Approximate values from a learned model for possibly hypothetical materials.

[ML-HSE06] Ni₄Sb₂Te (Cc, #9): estimated band gap = 0.00 eV